Formula	Space group	System	Functional	Remark	Result
AlLiMg3Te5	C222	Na dopant on a Mg site (NaMg)	an ML model of the study of a defect (r2SCAN, against HSE06's band edges, with one trapped carrier's self-interaction removed)	further charges may be stable	ΔEf of the defect at midgap under optimal growth conditions for its formation 0.34 eV
Li3AlN2	P21/c	Al vacancy, in the growth that favours it most	ML-r2SCAN with HSE06 band edges	further charges may be stable	defect formation energy with EF halfway between the VBM and CBM 3.42 eV
CdGeAsSb	Cc	Cd vacancy, in the growth that favours it most	ML-r2SCAN with HSE06 band edges	further charges may be stable	defect formation energy with EF halfway between the VBM and CBM 1.41 eV
BCuTe2	Pna21	N dopant on a Te site (NTe), defect formation energy minimized over growth conditions	ML-r2SCAN with HSE06 band edges	further charges may be stable	defect formation energy with EF halfway between the VBM and CBM 2.83 eV
BiSbTe3	R3m	Fe on Sb's site, in the growth that favours it most	ML-r2SCAN+rVV10 with HSE06 band edges	further charges may be stable	defect formation energy with EF halfway between the VBM and CBM 0.49 eV
CuNdS2	P21/c	N dopant on a S site (NS), defect formation energy minimized over growth conditions	ML-r2SCAN with HSE06 band edges	further charges may be stable	defect formation energy with EF halfway between the VBM and CBM 2.64 eV
Ag2S4SiZn	Pmn21	Mg dopant on an Ag site (MgAg), defect formation energy minimized over growth conditions	ML-r2SCAN with HSE06 band edges	further charges may be stable	defect formation energy with EF halfway between the VBM and CBM 0.82 eV
FeO5Si2	Pbam	Si antisite on the Fe site (SiFe), defect formation energy minimized over growth conditions	ML-r2SCAN with HSE06 band edges	further charges may be stable	defect formation energy with EF halfway between the VBM and CBM 3.69 eV
O5TaV	P21/c	Mo dopant on a Ta site (Mo_Ta), defect formation energy minimized over growth conditions	ML-r2SCAN with HSE06 band edges	further charges may be stable	defect formation energy with EF halfway between the VBM and CBM -0.64 eV
HgGa4Sb4Te	R3m	In on Hg's site, in the growth that favours it most	ML-r2SCAN+rVV10 with HSE06 band edges	further charges may be stable	defect formation energy with EF halfway between the VBM and CBM 0.28 eV
ordered Mg0.5Zn0.5O	R-3m	Ho dopant on a Mg site (HoMg), defect formation energy minimized over growth conditions	ML-r2SCAN with HSE06 band edges	further charges may be stable	defect formation energy with EF halfway between the VBM and CBM 0.23 eV
AlCu2GaS2Se2	C2	Zn dopant on an Al site (ZnAl), defect formation energy minimized over growth conditions	ML-r2SCAN with HSE06 band edges	further charges may be stable	defect formation energy with EF halfway between the VBM and CBM -0.14 eV
BeZnGe2As4	I-4	O on As's site, in the growth that favours it most	ML-r2SCAN with HSE06 band edges	further charges may be stable	defect formation energy with EF halfway between the VBM and CBM 3.66 eV
ordered As2Se1.5S1.5	Pmc21	Ta dopant on an As site (TaAs), defect formation energy minimized over growth conditions	ML-r2SCAN+rVV10 with HSE06 band edges	further charges may be stable	defect formation energy with EF halfway between the VBM and CBM 1.33 eV
yttrium(III) fluoride	Pnma	H in an interstitial position (H_i)	an ML model of the study of a defect (r2SCAN, against HSE06's band edges)	further charges may be stable	ΔEf of the defect at midgap under optimal growth conditions for its formation 1.82 eV
KNaHfS3	C2/m	Ag on K's site	an ML model of the study of a defect (r2SCAN+rVV10, against HSE06's band edges, with one trapped carrier's self-interaction removed)	further charges may be stable	ΔEf of the defect at midgap under optimal growth conditions for its formation 0.46 eV
In2GaF5	C2/c	interstitial H, in the growth that favours it most	ML-r2SCAN+rVV10 with HSE06 band edges	further charges may be stable	defect formation energy with EF halfway between the VBM and CBM 1.31 eV
O11Sn4Sr4	P1	H in an interstitial position (H_i)	an ML model of the study of a defect (r2SCAN, against HSE06's band edges)	further charges may be stable	ΔEf of the defect at midgap under optimal growth conditions for its formation 0.83 eV
BaYAgSe3	Cmcm	Zr on Y's site, in the growth that favours it most	ML-r2SCAN+rVV10 with HSE06 band edges	further charges may be stable	defect formation energy with EF halfway between the VBM and CBM 0.64 eV
BeCu2Se4Si	I-42m	H in an interstitial position (H_i), defect formation energy minimized over growth conditions	ML-r2SCAN with HSE06 band edges	further charges may be stable	defect formation energy with EF halfway between the VBM and CBM 1.59 eV
S2SeZn3	Cc	Zn-site vacancy (VZn), defect formation energy minimized over growth conditions	ML-r2SCAN with HSE06 band edges	further charges may be stable	defect formation energy with EF halfway between the VBM and CBM 1.24 eV
Bi3InSn2Se8	C2/m	Mg on In's site, in the growth that favours it most	ML-r2SCAN+rVV10 with HSE06 band edges	further charges may be stable	defect formation energy with EF halfway between the VBM and CBM 0.37 eV
C4H5ClN2O4	P21/c	C antisite on the H site (CH), defect formation energy minimized over growth conditions	ML-r2SCAN with HSE06 band edges	further charges may be stable	defect formation energy with EF halfway between the VBM and CBM 1.84 eV
Ba2MgBi2	Cmc21	Y on Ba's site, in the growth that favours it most	ML-r2SCAN+rVV10 with HSE06 band edges	further charges may be stable	defect formation energy with EF halfway between the VBM and CBM 0.45 eV
Nb2O6Ra	C2221	Hf dopant on a Nb site (HfNb), defect formation energy minimized over growth conditions	ML-r2SCAN with HSE06 band edges	further charges may be stable	defect formation energy with EF halfway between the VBM and CBM -0.18 eV
Ca5Ga2P6	Pbam	interstitial Ca, in the growth that favours it most	ML-r2SCAN with HSE06 band edges	further charges may be stable	defect formation energy with EF halfway between the VBM and CBM 3.16 eV
ZnGaPS	Pmm2	Cu on Zn's site	an ML model of the study of a defect (r2SCAN, against HSE06's band edges, with one trapped carrier's self-interaction removed)	further charges may be stable	ΔEf of the defect at midgap under optimal growth conditions for its formation -0.06 eV
BeCaS6Si2	P1	Be self-interstitial (Be_i), defect formation energy minimized over growth conditions	ML-r2SCAN with HSE06 band edges	further charges may be stable	defect formation energy with EF halfway between the VBM and CBM 1.79 eV
wurtz-stannite CdCu2Se4Si	-	I in an interstitial position (I_i)	an ML model of the study of a defect (r2SCAN, against HSE06's band edges)	further charges may be stable	ΔEf of the defect at midgap under optimal growth conditions for its formation 3.49 eV
germanium(II) sulfide	P212121	Ni in an interstitial position (Ni_i)	an ML model of the study of a defect (r2SCAN, against HSE06's band edges)	further charges may be stable	ΔEf of the defect at midgap under optimal growth conditions for its formation 1.25 eV
Ca3Ti2O7	Cmc21	Br on O's site, in the growth that favours it most	ML-r2SCAN with HSE06 band edges	further charges may be stable	defect formation energy with EF halfway between the VBM and CBM -0.11 eV
Hf3Ti3Al2S12O3	P21212	interstitial H	an ML model of the study of a defect (r2SCAN, against HSE06's band edges, with one trapped carrier's self-interaction removed)	further charges may be stable	ΔEf of the defect at midgap under optimal growth conditions for its formation 0.26 eV